Surrogate-model predictions

| Formula | Method | Remark | Result |
|---|---|---|---|
| Zr2InN (0001) (P6_3/mmc)/AgGaTe2 (103) (I-42d) interface | ML-r²SCAN+rVV10 | this method failed a lab check: work of separation | interface separation energy 2.53 J/m2 |
| Pm-3m NdHg(110) on Pm-3m CoAl(110) | ML-r²SCAN+rVV10 | - | interface separation energy 2.73 J/m2 |
| Li (110) on top of CuAl2-type W2B (101) | ML-r²SCAN+rVV10 | this method has passed no lab check, and failed one on pairs that react | work of interfacial separation per unit area 2.6 J/m2 |
| P4/mmm CoPt(001) on P4/nmm NdOBr(001) | ML-r²SCAN+rVV10 | this method failed a lab check: work of separation | interface separation energy 0.6 J/m2 |